Q: What does ML-r2SCAN meta-GGA give for CrYLa6Se12 (P1, triclinic)?
A: The energy separation to the next conduction band is 0.2 eV.

Task: estimate the ML-r²SCAN+rVV10 result for C12H12ClCuGe4O4S4 (P-1, triclinic).
Answer: energy separation to the next conduction band 0.1 eV

Q: What does ML-r²SCAN+rVV10 give for Si14H11N3O2Ba (P-1, triclinic)?
A: The energy separation to the next conduction band is 0.1 eV.

Task: estimate the ML-r2SCAN meta-GGA result for PtSe (P42/m, tetragonal).
Answer: energy separation to the next conduction band 1.1 eV

Task: estimate the ML-r2SCAN meta-GGA result for Ga3AlSb4O16 (I41md, tetragonal).
Answer: energy separation to the next conduction band 2.5 eV

Q: What does ML-r²SCAN+rVV10 give for C16H14Li2I2N4S2 (P21/c, monoclinic)?
A: The energy separation to the next conduction band is 0.0 eV.

Q: What does ML-r²SCAN+rVV10 give for ThAgRbS3 (Cmcm, orthorhombic)?
A: The energy separation to the next conduction band is 0.1 eV.

Task: estimate the ML-r²SCAN+rVV10 result for sodium tetrabromoaluminate (NaAlBr4) (Pnma, orthorhombic).
Answer: energy separation to the next conduction band 0.6 eV

Task: estimate the ML-r2SCAN meta-GGA result for Rb2SiB4O9 (P21, monoclinic).
Answer: energy separation to the next conduction band 1.1 eV

Task: estimate the ML-r²SCAN+rVV10 result for Pa2Ca3Rb6GeS12 (Pa-3, cubic).
Answer: energy separation to the next conduction band 0.0 eV

Q: What does ML-r2SCAN meta-GGA give for KIrS2O8 (C2/m, monoclinic)?
A: The energy separation to the next conduction band is 0.5 eV.

Task: estimate the ML-r2SCAN meta-GGA result for Cd2NaF5 (P42/nbc, tetragonal).
Answer: energy separation to the next conduction band 2.1 eV